Machine-learning estimates, not calculations

estimated r2SCAN+rVV10 predicts that P63/mmc Er(10-10) on I4/mcm W5Si3(101) has an ideal work of separation of 3.68 J m-2.
estimated r2SCAN+rVV10 predicts that lutetium monosulfide (100) [Fm-3m]/calcium iodide (0001) [P-3m1] (remark: this method failed a lab check: work of separation) has an ideal work of separation of 0.36 J m-2.
estimated r2SCAN+rVV10 gives V(110) on Si-ended La2SiO5(010) (X1 oxyorthosilicate structure) (remark: this method failed a lab check: a work of adhesion's change between two substrates) an ideal work of separation of 1.62 J m-2.
estimated r2SCAN+rVV10 gives AgMg (110) bonded to molybdenum disilicide (001) (remark: this method has passed no lab check, and failed one on pairs that react) an ideal work of separation of 2.16 J m-2.
estimated r2SCAN+rVV10 gives tantalum (110) [Im-3m]/indium (110) [I4/mmm] an ideal work of separation of 2.72 J m-2.
estimated r2SCAN+rVV10 predicts that Be(0001) on MgF2(110) (rutile structure) (remark: this method failed a lab check: a work of adhesion's change between two substrates) has an ideal work of separation of 0.48 J m-2.
estimated r2SCAN+rVV10 predicts that molybdenum monocarbide (10-11) [P-6m2]/barium ditelluride (100) [I4/mcm] (remark: this method failed a lab check: work of separation) has an ideal work of separation of 1.57 J m-2.
estimated r2SCAN+rVV10 predicts that CuAu (101) bonded to yttrium orthoaluminate (001) (remark: this method failed a lab check: a work of adhesion's change between two substrates) has an ideal work of separation of 1.23 J m-2.
estimated r2SCAN+rVV10 predicts that magnesium (0001) bonded to vanadium monoboride (101) (remark: this method has passed no lab check, and failed one on pairs that react) has an ideal work of separation of 2.43 J m-2.
estimated r2SCAN+rVV10 predicts that calcium (111) [Fm-3m]/scandium monotelluride (10-13) [P63/mmc] has an ideal work of separation of 1.22 J m-2.
estimated r2SCAN+rVV10 gives TmTl (100) [Pm-3m]/copper tungsten sulfide (001) [I-42m] (remark: this method failed a lab check: work of separation) an ideal work of separation of 2.12 J m-2.
estimated r2SCAN+rVV10 gives yttrium oxide (110) [Ia-3]/strontium pyroborate (001) [P21/c] an ideal work of separation of 2.01 J m-2.
estimated r2SCAN+rVV10 gives I4/mmm La2BiO2(101) on P63/mmc Re(10-11) an ideal work of separation of 2.22 J m-2.
estimated r2SCAN+rVV10 gives Fd-3m Bi2Ru2O7(110) on Pm-3m BaNbO3(110) an ideal work of separation of 2.4 J m-2.
estimated r2SCAN+rVV10 predicts that trinickel boride (001) [Pnma]/pentamolybdenum trisilicide (100) [I4/mcm] has an ideal work of separation of 5.09 J m-2.
estimated r2SCAN+rVV10 gives R-3 MgPdF6(0001) on P42/mnm ZnF2(101) an ideal work of separation of 0.28 J m-2.
estimated r2SCAN+rVV10 gives MgAg (111) [Pm-3m]/tin selenide (100) [Pnma] (remark: this method failed a lab check: work of separation) an ideal work of separation of 0.91 J m-2.
estimated r2SCAN+rVV10 gives zinc selenide (111)B [F-43m]/PbTi3O7 (001) [P21/m] an ideal work of separation of 0.97 J m-2.
estimated r2SCAN+rVV10 predicts that BaNbO3 (100) [Pm-3m]/magnesium oxide (100) [Fm-3m] (remark: this method failed a lab check: work of separation) has an ideal work of separation of 2.14 J m-2.
estimated r2SCAN+rVV10 predicts that iridium (100) [Fm-3m]/molybdenum disulfide (0001) [R3m] (remark: this method failed a lab check: work of separation) has an ideal work of separation of 1.93 J m-2.
estimated r2SCAN+rVV10 gives Pm-3m LaMg(111) on F-43m ZnS(110) (remark: this method failed a lab check: work of separation) an ideal work of separation of 1.53 J m-2.
estimated r2SCAN+rVV10 predicts that iridium (111) [Fm-3m]/yttrium dodecaboride (111) [Fm-3m] has an ideal work of separation of 5.79 J m-2.
estimated r2SCAN+rVV10 gives ZrMo2 (111) [Fd-3m]/alumina (01-12) [R-3c] (remark: this method failed a lab check: work of separation) an ideal work of separation of 2.2 J m-2.
estimated r2SCAN+rVV10 gives dysprosium oxide (110) [Ia-3]/magnesium cyanamide (11-20) [R-3m] an ideal work of separation of 1.2 J m-2.
estimated r2SCAN+rVV10 gives yttrium (0001) bonded to hafnium nitride (110) (remark: this method has passed no lab check, and failed one on pairs that react) an ideal work of separation of 3.56 J m-2.
estimated r2SCAN+rVV10 predicts that molybdenum diboride (10-14) [R-3m]/LaRu2 (100) [Fd-3m] has an ideal work of separation of 3.62 J m-2.
estimated r2SCAN+rVV10 gives rubidium chloride (110) [Fm-3m]/carbon (111) [Fd-3m] an ideal work of separation of 0.03 J m-2.
estimated r2SCAN+rVV10 gives Imm2 Cu2SnTe3(010) on P6/mmm YCo5(0001) an ideal work of separation of 1.83 J m-2.
estimated r2SCAN+rVV10 predicts that C2/m CuAl(10-1) on Pm-3m BaMoO3(100) has an ideal work of separation of 1.92 J m-2.
estimated r2SCAN+rVV10 predicts that aluminum (110) [Fm-3m]/barium hexafluorogermanate (10-10) [R-3m] (remark: this method failed a lab check: work of separation) has an ideal work of separation of 0.41 J m-2.
estimated r2SCAN+rVV10 predicts that Fm-3m Pt(111) on Fm-3m Ir2P(110) has an ideal work of separation of 3.76 J m-2.
estimated r2SCAN+rVV10 predicts that iridium (111) [Fm-3m]/Zr5Ge3 (0001) [P63/mcm] has an ideal work of separation of 4.22 J m-2.